{"formula": "P4/mmm TiAl(110) on Cmcm TlI(010)", "xc": "ML-r2SCAN+rVV10 with HSE06 band edges", "remark": "this method failed a lab check", "hole barrier [eV]": 1.56}
{"formula": "cubic Co₂MnSn(100)/cubic ZnSe(110) stack", "xc": "ML-r2SCAN+rVV10 with HSE06 band edges", "remark": "this method failed a lab check", "hole barrier [eV]": 1.62}
{"formula": "cubic LaMg₂(111)/cubic BaSe(100) stack", "xc": "ML-r2SCAN+rVV10 with HSE06 band edges", "remark": "this method failed a lab check", "hole barrier [eV]": 2.50}
{"formula": "tetragonal Zr₂Si(211)/tetragonal SnO₂(110) stack, coincidence cell 3", "xc": "ML-r2SCAN+rVV10 with HSE06 band edges", "remark": "this method failed a lab check", "hole barrier [eV]": 3.31}
{"formula": "monoclinic TaAs₂(100)/orthorhombic P(010) stack", "xc": "ML-r2SCAN+rVV10 with HSE06 band edges", "remark": "this method failed a lab check", "hole barrier [eV]": 0.13}
{"formula": "hexagonal Pt₂B(0001)/cubic ZnSe(111)A stack", "xc": "ML-r2SCAN+rVV10 with HSE06 band edges", "remark": "this method failed a lab check", "hole barrier [eV]": 1.10}
{"formula": "tetragonal TaP(001)/rhombohedral GeTe(11-20) stack", "xc": "ML-r2SCAN+rVV10 with HSE06 band edges", "remark": "this method failed a lab check", "hole barrier [eV]": 0.18}
{"formula": "cubic YH₂(111)/trigonal Mg₃Sb₂(0001) stack", "xc": "ML-r2SCAN+rVV10 with HSE06 band edges", "remark": "this method failed a lab check", "hole barrier [eV]": 0.61}
{"formula": "cubic Na(110)/cubic CaSe(100) stack", "xc": "ML-r2SCAN+rVV10 with HSE06 band edges", "remark": "this method failed a lab check", "hole barrier [eV]": 2.52}
{"formula": "P4/mmm FePt(001) on Pnnm PtO2(110)", "xc": "ML-r2SCAN+rVV10 with HSE06 band edges", "remark": "this method failed a lab check", "hole barrier [eV]": 1.05}
{"formula": "cubic Ir(100)/rhombohedral InGaZnO₄(11-20) stack", "xc": "ML-r2SCAN+rVV10 with HSE06 band edges", "remark": "this method failed a lab check", "hole barrier [eV]": 2.61}
{"formula": "hexagonal Hf(10-10)/monoclinic InNbO₄(010) stack", "xc": "ML-r2SCAN+rVV10 with HSE06 band edges", "remark": "this method failed a lab check", "hole barrier [eV]": 4.22}
{"formula": "P6/mmm VB2(10-11) on I-4 ZnGa2S4(100)", "xc": "ML-r2SCAN+rVV10 with HSE06 band edges", "remark": "this method failed a lab check", "hole barrier [eV]": 2.13}
{"formula": "orthorhombic Ir₃Si₄(100)/cubic BAs(111)B stack, coincidence cell 2", "xc": "ML-r2SCAN+rVV10 with HSE06 band edges", "remark": "this method failed a lab check", "hole barrier [eV]": 0.28}
{"formula": "monoclinic CuAl(001)/trigonal GaPO₄(0001) stack", "xc": "ML-r2SCAN+rVV10 with HSE06 band edges", "remark": "this method failed a lab check", "hole barrier [eV]": 4.85}
{"formula": "trigonal PdTe₂(0001)/tetragonal AlGaAs₂(100) [zincblende (110)] stack", "xc": "ML-r2SCAN+rVV10 with HSE06 band edges", "remark": "this method failed a lab check", "hole barrier [eV]": 0.66}
{"formula": "P21/m NbSe3(001) on Pnma Sr2Si(001)", "xc": "ML-r2SCAN+rVV10 with HSE06 band edges", "remark": "this method failed a lab check", "hole barrier [eV]": 0.20}
{"formula": "W(110) (Im-3m)/tetragonal ZnF₂(110) stack, coincidence cell 4", "xc": "ML-r2SCAN+rVV10 with HSE06 band edges", "remark": "this method failed a lab check", "hole barrier [eV]": 4.58}
{"formula": "P21/c MoO2(010) on Fm-3m MgO(100)", "xc": "ML-r2SCAN+rVV10 with HSE06 band edges", "remark": "this method failed a lab check", "hole barrier [eV]": 1.40}
{"formula": "tetragonal Ni₃P(110)/hexagonal Na₃As(0001) stack", "xc": "ML-r2SCAN+rVV10 with HSE06 band edges", "remark": "this method failed a lab check", "hole barrier [eV]": 0.82}
{"formula": "hexagonal LiPd(10-11)/tetragonal ZnAl₂Te₄(100) stack", "xc": "ML-r2SCAN+rVV10 with HSE06 band edges", "remark": "this method failed a lab check", "hole barrier [eV]": 0.96}
{"formula": "R-3m SrSn2As2(0001) on Cmc21 Zn2PN3(100)", "xc": "ML-r2SCAN+rVV10 with HSE06 band edges", "remark": "this method failed a lab check", "hole barrier [eV]": 1.67}
{"formula": "hexagonal Zr(0001)/orthorhombic Si₂CN₄(100) stack", "xc": "ML-r2SCAN+rVV10 with HSE06 band edges", "remark": "this method failed a lab check", "hole barrier [eV]": 3.28}
{"formula": "cubic Nb(110)/hexagonal BeO(10-10) stack", "xc": "ML-r2SCAN+rVV10 with HSE06 band edges", "remark": "this method failed a lab check", "hole barrier [eV]": 4.96}